Machine-learning estimates, not calculations

When a film of cubic MgPd(110) on CsCl-type HoHg(111) is calculated with surrogate r2SCAN+rVV10, the work per unit area to separate the interface into two free surfaces is 2.2 J/m2.

When Zn(0001) on MgWO4(010) (wolframite structure) is calculated with surrogate r2SCAN+rVV10 (remark: this method failed a lab check: a work of adhesion's change between two substrates), the reversible work per unit area to separate the interface into two free surfaces is 0.4 J/m2.

We ran surrogate r2SCAN+rVV10 on P212121 BaSiO3(001) on F-43m BAs(110) and found that its work per unit area to separate the interface into two free surfaces is 0.5 J/m2.

We ran surrogate r2SCAN+rVV10 on a film of cubic TbHg(111) on rhombohedral KLaTe2(0001) (remark: this method failed a lab check: work of separation) and found that its work per unit area to separate the interface into two free surfaces is 0.7 J/m2.

When a film of rhombohedral Zr3O(0001) on trigonal titanium ditelluride (0001) is calculated with surrogate r2SCAN+rVV10, the work per unit area to separate the interface into two free surfaces is 2 J/m2.

When a film of hexagonal ruthenium(10-11) on tetragonal Y2BiO2(001) is calculated with surrogate r2SCAN+rVV10, the work per unit area to separate the interface into two free surfaces is 3.2 J/m2.

When a film of cubic iron(110) on cubic boron arsenide (110) is calculated with surrogate r2SCAN+rVV10 (remark: this method failed a lab check: work of separation), the work per unit area to separate the interface into two free surfaces is 3 J/m2.

When a film of L10 platinum manganese (110) on cubic lead titanate (110) is calculated with surrogate r2SCAN+rVV10 (remark: this method failed a lab check: work of separation), the work per unit area to separate the interface into two free surfaces is 1.7 J/m2.